Surrogate-model predictions for materials that may not exist (not simulated directly)

At the ML-r²SCAN+rVV10 level, the (10-12) surface of TlNb3N2 (space group P63/mmc) shows a work function Φ of 3.73 eV.
At the ML-r2SCAN meta-GGA level, the (331) surface of WRu2Be (space group Fm-3m) shows a surface energy of 3.38 J/m².
At the ML-r²SCAN+rVV10 level, KRaBP$_2$O$_8$ (space group Cc) (remark: without LO-TO splitting) shows a highest-frequency Γ mode without LO–TO splitting of 1268 cm⁻¹.
According to ML-r2SCAN meta-GGA, Sc$_4$La$_{16}$Ni$_{20}$Sn$_{37}$Sb$_3$ (space group Cm) has a predicted bandgap energy of 0.00 eV.
At the ML-r²SCAN+rVV10 level, monolayer ZrS2 on Nb(100) shows an unrelaxed work of separation W$_{sep}$ of 3.37 J/m².
According to ML-HSE06 + spin-orbit coupling, the GaAs/Hg$_{0.25}$Zn$_{0.375}$Cd$_{0.1875}$Mg$_{0.1875}$Se heterojunction, strained to GaP (001) (remark: this method failed a lab check) has a conduction band step from GaAs to Hg$_{0.25}$Zn$_{0.375}$Cd$_{0.1875}$Mg$_{0.1875}$Se of -0.66 eV.
According to ML-r2SCAN meta-GGA, Fe$_2$Zr$_6$Pd (space group C2/m) has a plasma frequency of 2.64 eV.
According to ML-HSE06 + spin-orbit coupling, the InP/In$_{0.625}$Ga$_{0.375}$As$_{0.625}$Sb$_{0.375}$ heterojunction, strained to GaSb (001) (remark: this method failed a lab check) has a valence band step from In$_{0.625}$Ga$_{0.375}$As$_{0.625}$Sb$_{0.375}$ to InP of -0.55 eV.
At the ML-r²SCAN+rVV10 level, Cs$_3$Pu$_2$I$_8$ (space group P$\bar{1}$) shows a predicted bandgap energy of 0.00 eV.
According to ML-r2SCAN meta-GGA, crystalline Al$_3$HfN$_4$/a-Al$_2$O$_3$ (remark: a learned potential made the glass; this method failed a lab check) has an effective metal work function of 3.35 eV.
According to ML-r²SCANh, BaHg3Si4Te12 (space group Im-3) has an ε$_{inf}$ of 9.3.
At the ML-r²SCAN+rVV10 with HSE06 band edges level, β-W(100) deposited on hexagonal ZnO(10$\bar{1}$0) (remark: this method failed a lab check) shows an n-type Schottky barrier of -0.04 eV.